Properties predicted by machine learning for materials that may not exist (not simulated directly)

When the a-ZrO2–crystalline Ag3HfN4 interface is calculated with ML-r2SCAN (remark: a learned potential made the glass; this method failed a lab check), the effective work function is 4.1 eV.
When the a-ZrO2–Ru3Ir interface is calculated with ML-r2SCAN (remark: a learned potential made the glass; this method failed a lab check), the effective work function is 4.5 eV.
When the a-Al2O3–IrSc interface, with 2 O/nm² at the interface is calculated with ML-r2SCAN (remark: a learned potential made the glass; this method failed a lab check), the effective work function is 3.8 eV.
When crystalline Ta3Hf on amorphous Al2O3 is calculated with ML-r2SCAN (remark: a learned potential made the glass; this method failed a lab check), the effective work function is 3.8 eV.
When crystalline NbTaN2 on amorphous HfO2 with 2 O/nm² between them is calculated with ML-r2SCAN (remark: a learned potential made the glass; this method failed a lab check), the effective work function is 4.2 eV.
We ran ML-r2SCAN on the a-SiO2–Pt3Mg interface (remark: a learned potential made the glass; this method failed a lab check) and found that its effective work function is 4.1 eV.
We ran ML-r2SCAN on the a-Al2O3–crystalline Sb3NbN4 interface (remark: a learned potential made the glass; this method failed a lab check) and found that its effective work function is 4.2 eV.
When the a-ZrO2–Nb3Hf interface is calculated with ML-r2SCAN (remark: a learned potential made the glass; this method failed a lab check), the effective work function is 3.8 eV.
We ran ML-r2SCAN on the a-HfO2–Co3Pt interface (remark: a learned potential made the glass; this method failed a lab check) and found that its effective work function is 4.5 eV.
We ran ML-r2SCAN on AuZn on amorphous HfO2 (remark: a learned potential made the glass; this method failed a lab check) and found that its effective work function is 4.0 eV.
When the a-SiO2–largely disordered Hf3Ru interface is calculated with ML-r2SCAN (remark: a learned potential made the glass; this method failed a lab check), the effective work function is 3.6 eV.
We ran ML-r2SCAN on crystalline Hf3TiC4 on amorphous HfO2 with 2 O/nm² between them (remark: a learned potential made the glass; this method failed a lab check) and found that its effective work function is 3.6 eV.
When the a-SiO2–Mo3Ru interface is calculated with ML-r2SCAN (remark: a learned potential made the glass; this method failed a lab check), the effective work function is 4.1 eV.
We ran ML-r2SCAN on the a-Al2O3–largely disordered CaSr interface (remark: a learned potential made the glass; this method failed a lab check) and found that its effective work function is 3.1 eV.
We ran ML-r2SCAN on the a-ZrO2–Cr3Ir interface (remark: a learned potential made the glass; this method failed a lab check) and found that its effective work function is 4.2 eV.
When the a-HfO2–crystalline BeAlN2 interface is calculated with ML-r2SCAN (remark: a learned potential made the glass; this method failed a lab check), the effective work function is 3.9 eV.